{"compound": "(001) GaRu40O7 surface", "space_group": "Cm", "method": "an ML model of the study of adsorption in HSE06+D4 (starting from r²SCAN's structures)", "H* adsorption energy ΔE_ads (hybrid DFT, HSE06+D4) [eV]": -0.74}